Machine-learning estimates, not calculations

Q: What does ML-r²SCAN+rVV10 give for P63/mmc Cd(10-10) on Cmcm FeAl6(001)?
A: The interface separation energy is 1.72 J m⁻².

Q: What does ML-r²SCAN+rVV10 give for YNi2 (111) (Fd-3m) on an YZn (100) (Pm-3m) substrate?
A: The interface separation energy is 3.2 J m⁻².

Q: What does ML-r²SCAN+rVV10 give for Zr2Si (101) (I4/mcm) on a Ru4Si3 (001) (Pnma) substrate?
A: The interface separation energy is 3.9 J m⁻².

Q: What does ML-r²SCAN+rVV10 give for YbHg (111) (Pm-3m) on a Ta (110) (Im-3m) substrate?
A: The interface separation energy is 2.51 J m⁻².